Estimated by a model fitted to DFT

When a complex of interstitial H and substitutional Cu on the Zr site in monoclinic zirconium(IV) oxide is calculated with ML-predicted HSE (remark: shallow levels aren't counted), the trap level Et − Ev (2+/+) is 0.22 eV.
We ran estimated HSE on a complex of substitutional Ga on the Ti site and substitutional Al on the Sr site in tetragonal strontium titanium trioxide (remark: shallow levels aren't counted) and found that its trap level Et − Ev (2+/0) is 0.44 eV.